1. Mg$_3$Ge$_2$B$_6$O$_{16}$ (P-1, #2): ML-DFT-r2SCAN electron polaron binding 200 meV
2. ScGe2VO8 (R3m): ML-DFT-r2SCAN electron polaron binding 349 meV
3. C6H6Li2O6 (C2/m): ML-r²SCAN+rVV10 and r²SCAN electron polaron binding 254 meV
4. Sc$_2$ThO$_5$ (scandium thorium oxide) (Pnma, #62): ML-DFT-r2SCAN electron polaron binding 268 meV
5. MgNa$_2$Si$_2$O$_6$ (Fdd2, #43): ML-DFT-r2SCAN electron polaron binding 176 meV
6. ZnBeS$_2$ (zinc beryllium sulfide) (I-42d, #122): ML-DFT-r2SCAN electron polaron binding 39 meV
7. Sr$_3$HfZr$_2$O$_9$ (strontium hafnium zirconium oxide) (R3m, #160): ML-DFT-r2SCAN electron polaron binding 204 meV
8. ScGdGe$_2$O$_7$ (C2, #5): ML-DFT-r2SCAN electron polaron binding 142 meV
9. Y$_5$AgTe$_4$S$_4$ (P2$_1$, #4): ML-r²SCAN+rVV10 and r²SCAN electron polaron binding 38 meV
10. Zn$_2$BaGe$_2$O$_7$ (Cmcm, #63): ML-DFT-r2SCAN electron polaron binding 103 meV
11. Be$_4$BPS$_4$ (Pmn2$_1$, #31): ML-DFT-r2SCAN electron polaron binding 29 meV
12. CaS3 (P-421m): ML-r²SCAN+rVV10 and r²SCAN electron polaron binding 51 meV
13. Bi$_6$BaSi$_3$B$_6$O$_{24}$F$_2$ (P3m1, #156): ML-DFT-r2SCAN electron polaron binding 187 meV
14. Sr$_5$P$_2$O$_2$ (Ima2, #46): ML-r²SCAN+rVV10 and r²SCAN electron polaron binding 46 meV
15. LuSbO$_4$ (Cmmm, #65): ML-DFT-r2SCAN electron polaron binding 100 meV
16. SrSe$_3$ (strontium selenide) (P-42$_1$m, #113): ML-r²SCAN+rVV10 and r²SCAN electron polaron binding 25 meV
17. Li$_2$SrSnS$_4$ (lithium strontium tin sulfide) (I-42m, #121): ML-DFT-r2SCAN electron polaron binding 65 meV
18. FeTe$_3$ (iron telluride) (P4$_2$/mnm, #136): ML-DFT-r2SCAN electron polaron binding 8 meV
19. DySCl (P21/c): ML-DFT-r2SCAN electron polaron binding 100 meV
20. ZrOS (Cmc2$_1$, #36): ML-DFT-r2SCAN electron polaron binding 107 meV
21. Cu2HgTiS4 (P1): ML-DFT-r2SCAN electron polaron binding 18 meV
22. Ca$_2$P$_2$O$_6$ (P2$_1$/c, #14): ML-r²SCAN+rVV10 and r²SCAN electron polaron binding 230 meV
23. Ca2ScAlS5 (Cc): ML-DFT-r2SCAN electron polaron binding 90 meV
24. Ag2SrGeS4 (Pmn21): ML-DFT-r2SCAN electron polaron binding 24 meV
25. CdSiS3 (P-31m): ML-r²SCAN+rVV10 and r²SCAN electron polaron binding 35 meV
26. B2WO6 (P212121): ML-DFT-r2SCAN electron polaron binding 296 meV
27. La$_4$Si$_4$O$_{13}$ (P-1, #2): ML-DFT-r2SCAN electron polaron binding 343 meV
28. MgCoIrS$_4$ (magnesium cobalt iridium sulfide) (Imma, #74): ML-r²SCAN+rVV10 and r²SCAN electron polaron binding 8 meV
29. Cs$_2$PtS$_2$ (cesium platinum sulfide) (Immm, #71): ML-r²SCAN+rVV10 and r²SCAN electron polaron binding 45 meV
30. Y$_2$UO$_6$ (yttrium uranium oxide) (P2$_1$2$_1$2$_1$, #19): ML-DFT-r2SCAN electron polaron binding 359 meV
31. Ca$_3$HfTi$_2$O$_9$ (calcium hafnium titanium oxide) (P-3m1, #164): ML-DFT-r2SCAN electron polaron binding 215 meV
32. CaZrNb2O8 (I-4m2): ML-DFT-r2SCAN electron polaron binding 193 meV